Crystal & Symmetry & Theory & Elastic constant (C11) [GPa] \\
\hline
Al5CaCoNi & Imm2 & ML-r²SCAN & 150 \\
F12PbSr6 & P1 & ML-r²SCAN & 92 \\
MgNi2Sn4 & R-3m & ML-r²SCAN & 139 \\
Ba2Pd6ScP & R-3m & ML-r²SCAN & 125 \\
Ir2RhTi3 & P4/mmm & ML-r²SCAN & 380 \\
Ba3P2Pd2 & Immm & ML-r2SCAN+rVV10 & 87 \\
AuMg2Zn4 & Cmmm & ML-r²SCAN & 107 \\
As2Se6Te3 & P-3 & ML-r2SCAN+rVV10 & 43 \\
Ca3Pt3Zn & Cmcm & ML-r²SCAN & 130 \\
Ga2O2(O2) & Immm & ML-r²SCAN & 335 \\
Cs3GaTe3 & C2/m & ML-r2SCAN+rVV10 & 21 \\
HfCo5Al4 & P4/mmm & ML-r²SCAN & 286 \\
Hf4Sb3Sc3Ti2 & R-3m & ML-r²SCAN & 170 \\
Bi2MgS4 & C2/m & ML-r2SCAN+rVV10 & 66 \\
Ca2InMg3PtRh & P4/mmm & ML-r²SCAN & 96 \\
Au3CuLa2 & Pmm2 & ML-r²SCAN & 100 \\